a-HfBiOxNy (Hf:Bi = 95:5, O:N = 71:29) by ML-r²SCAN+rVV10 (remark: a learned potential made the glass) -> formation energy -3.03 eV/atom
a-Zn0.54Zr0.3La0.16O1.38 by ML-r²SCAN+rVV10 (remark: a learned potential made the glass) -> formation energy -2.71 eV/atom
a-AlSiOxNy (Al:Si = 73:27, O:N = 57:43) by ML-r²SCAN+rVV10 (remark: a learned potential made the glass) -> formation energy -2.28 eV/atom
Co0.77Si0.05B0.18 amorphous alloy by ML-r²SCAN (remark: a learned potential made the glass) -> formation energy 0.01 eV/atom
a-Ti0.91Co0.04H0.05 (2.801 g/cc) by ML-r²SCAN+rVV10 (remark: a learned potential made the glass) -> formation energy 0.21 eV/atom
a-Sn0.45W0.35Ga0.2O2.25 by ML-r²SCAN+rVV10 (remark: a learned potential made the glass) -> formation energy -1.96 eV/atom
amorphous Hf59Sr33Ti8 oxide by ML-r²SCAN+rVV10 (remark: a learned potential made the glass) -> formation energy -3.60 eV/atom
a-Ti0.31Zr0.27Ta0.25Hf0.17O2.125 by ML-r²SCAN+rVV10 (remark: a learned potential made the glass) -> formation energy -3.39 eV/atom
amorphous Ge49As5Se46 by ML-r²SCAN+rVV10 (remark: a learned potential made the glass) -> formation energy -0.09 eV/atom
a-Si0.49Na0.31Ca0.1La0.1O1.385 by ML-r²SCAN+rVV10 (remark: a learned potential made the glass) -> formation energy -2.97 eV/atom
amorphous Ni48Si46Bi6 oxide by ML-r²SCAN+rVV10 (remark: a learned potential made the glass) -> formation energy -2.39 eV/atom
a-Ge0.41Ti0.33Al0.26O1.87 by ML-r²SCAN+rVV10 (remark: a learned potential made the glass) -> formation energy -2.59 eV/atom
amorphous Co73P10Mo14C3 by ML-r²SCAN (remark: a learned potential made the glass) -> formation energy 0.08 eV/atom
a-HfAlOxNy (Hf:Al = 69:31, O:N = 75:25) by ML-r²SCAN+rVV10 (remark: a learned potential made the glass) -> formation energy -3.05 eV/atom
a-La0.74Al0.26O1.5 by ML-r²SCAN+rVV10 (remark: a learned potential made the glass) -> formation energy -3.60 eV/atom
amorphous Mg65N18Ta8W9 by ML-r²SCAN (remark: a learned potential made the glass) -> formation energy -0.18 eV/atom
melt-quenched amorphous (Nb2O5)0.598(SiO2)0.361(Ta2O5)0.041 by ML-r²SCAN+rVV10 (remark: a learned potential made the glass) -> formation energy -2.87 eV/atom
a-Ba0.54Nb0.46O1.69 by ML-r²SCAN+rVV10 (remark: a learned potential made the glass) -> formation energy -3.12 eV/atom
a-Co0.86Te0.14 by ML-r²SCAN (remark: a learned potential made the glass) -> formation energy 0.13 eV/atom
amorphous Bi20Sb4In10Te66 by ML-r²SCAN+rVV10 (remark: a learned potential made the glass) -> formation energy -0.12 eV/atom
Co0.47Ti0.21B0.32 amorphous alloy by ML-r²SCAN (remark: a learned potential made the glass) -> formation energy -0.25 eV/atom
a-HfZrSiBOxNy (Hf:Zr:Si:B = 42:29:18:11, O:N = 66:34) by ML-r²SCAN+rVV10 (remark: a learned potential made the glass) -> formation energy -2.74 eV/atom
amorphous Al86Zr14 oxide by ML-r²SCAN+rVV10 (remark: a learned potential made the glass) -> formation energy -3.29 eV/atom
a-TaLaOxNy (Ta:La = 61:39, O:N = 57:43) by ML-r²SCAN+rVV10 (remark: a learned potential made the glass) -> formation energy -2.56 eV/atom
a-Mg0.42Bi0.42La0.16O1.29 by ML-r²SCAN+rVV10 (remark: a learned potential made the glass) -> formation energy -2.26 eV/atom
a-Ge0.04Sb0.15Te0.32Se0.49 by ML-r²SCAN+rVV10 (remark: a learned potential made the glass) -> formation energy -0.02 eV/atom
amorphous Zn49Mg31Sb20 oxide by ML-r²SCAN+rVV10 (remark: a learned potential made the glass) -> formation energy -1.97 eV/atom
a-Ge0.36Si0.32Se0.32 by ML-r²SCAN+rVV10 (remark: a learned potential made the glass) -> formation energy -0.03 eV/atom
a-Hf0.86K0.14O1.79 by ML-r²SCAN+rVV10 (remark: a learned potential made the glass) -> formation energy -3.63 eV/atom
amorphous Fe85Hf15 oxide by ML-r²SCAN+rVV10 (remark: a learned potential made the glass) -> formation energy -2.37 eV/atom
a-Al0.48Nb0.33Ge0.1Te0.09O1.925 by ML-r²SCAN+rVV10 (remark: a learned potential made the glass) -> formation energy -2.73 eV/atom
amorphous Si76H16B8 at 2.886 g/cm³ by ML-r²SCAN+rVV10 (remark: a learned potential made the glass) -> formation energy 0.31 eV/atom